Surrogate-model predictions

With ML-predicted r2SCAN+rVV10, we obtain for a film of copper(001) on gallium nitride (11−20) (remark: this method failed its lab check) a W<sub>sep</sub> of 1.9 J/m².
With ML-predicted r2SCAN+rVV10, we obtain for trigonal IrGe<sub>4</sub>(10-11)/cubic barium sulfide (100) (remark: this method failed a lab check: work of separation) a W<sub>sep</sub> of 0.7 J/m².
Calculations on a film of hafnium(0001) on lanthanum oxyorthosilicate (100) with ML-predicted r2SCAN+rVV10 (remark: this method failed a lab check: a work of adhesion's change between two substrates) yield a W<sub>sep</sub> of 1.6 J/m².
With ML-predicted r2SCAN+rVV10, we obtain for C40 tantalum digermanide (10-10)/cubic ZrRu(100) a W<sub>sep</sub> of 4.2 J/m².
With ML-predicted r2SCAN+rVV10, we obtain for P63/mcm Hf5Si3(0001) on P63/mmc CaIn2P2(0001) (remark: this method failed a lab check: work of separation) a W<sub>sep</sub> of 2.6 J/m².
With ML-predicted r2SCAN+rVV10, we obtain for Rh(111) on Ti-ended Ti2SC(0001) (211 MAX structure) (remark: this method has passed no lab check, and failed one on pairs that react) a W<sub>sep</sub> of 5.8 J/m².
With ML-predicted r2SCAN+rVV10, we obtain for cubic lanthanum tristannide (100)/cubic Mo<sub>3</sub>Ga(110) a W<sub>sep</sub> of 3.5 J/m².
With ML-predicted r2SCAN+rVV10, we obtain for Fm-3m TaN(100) on I4/mmm Gd2BiO2(101) a W<sub>sep</sub> of 1.5 J/m².
With ML-predicted r2SCAN+rVV10, we obtain for rhombohedral B<sub>13</sub>C<sub>2</sub>(0001)/CsCl-type PrHg(111) a W<sub>sep</sub> of 3.8 J/m².
Calculations on hexagonal hafnium(10-10)/orthorhombic platinum digermanide (101) with ML-predicted r2SCAN+rVV10 yield a W<sub>sep</sub> of 3.6 J/m².
Calculations on cubic BaMoO<sub>3</sub>(100)/cubic scandium monoselenide (100) with ML-predicted r2SCAN+rVV10 yield a W<sub>sep</sub> of 1.8 J/m².
With ML-predicted r2SCAN+rVV10, we obtain for cubic iridium(110)/AlB2-type yttrium disilicide (10-11) a W<sub>sep</sub> of 4.8 J/m².
With ML-predicted r2SCAN+rVV10, we obtain for 413 MAX phase AlTi<sub>4</sub>N<sub>3</sub>(0001)/trigonal MgAl<sub>2</sub>C<sub>2</sub>(0001) (remark: this method failed a lab check: work of separation) a W<sub>sep</sub> of 3 J/m².
With ML-predicted r2SCAN+rVV10, we obtain for cubic strontium oxide (100)/rhombohedral copper aluminum oxide (01-12) a W<sub>sep</sub> of 0.8 J/m².
Calculations on orthorhombic indium(I) iodide (010)/cubic lead selenide (110) with ML-predicted r2SCAN+rVV10 yield a W<sub>sep</sub> of 0.4 J/m².
With ML-predicted r2SCAN+rVV10, we obtain for monoclinic Pd<sub>5</sub>B<sub>2</sub>(100)/tetragonal pentamolybdenum trisilicide (101) a W<sub>sep</sub> of 4 J/m².
Calculations on cubic HfRu(110)/tantalum nitride (10-10) [P-6m2] with ML-predicted r2SCAN+rVV10 yield a W<sub>sep</sub> of 3.2 J/m².
Calculations on a film of titanium(0001) on ceria(111) with ML-predicted r2SCAN+rVV10 (remark: this method failed a lab check: a work of adhesion's change between two substrates) yield a W<sub>sep</sub> of 3.9 J/m².
With ML-predicted r2SCAN+rVV10, we obtain for monoclinic barium bismuthate (10-1)/cubic ErNiSb(110) a W<sub>sep</sub> of 2.9 J/m².
Calculations on hexagonal BaAg<sub>5</sub>(0001)/monoclinic molybdenum dioxide (10-1) with ML-predicted r2SCAN+rVV10 yield a W<sub>sep</sub> of 1.4 J/m².
Calculations on marcasite-type nickel diantimonide (010)/L10 NbIr(110) with ML-predicted r2SCAN+rVV10 yield a W<sub>sep</sub> of 2.8 J/m².
Calculations on Pm-3m TmAu(110) on I-43d Th3P4(110) with ML-predicted r2SCAN+rVV10 (remark: this method failed a lab check: work of separation) yield a W<sub>sep</sub> of 1.9 J/m².
With ML-predicted r2SCAN+rVV10, we obtain for hexagonal carbon(0001)/rhombohedral bismuth selenide (0001) (remark: this method failed a lab check: work of separation) a W<sub>sep</sub> of 0.3 J/m².
With ML-predicted r2SCAN+rVV10, we obtain for Pm-3m ThRh3(100) on P6/mmm SrAg5(0001) a W<sub>sep</sub> of 3.1 J/m².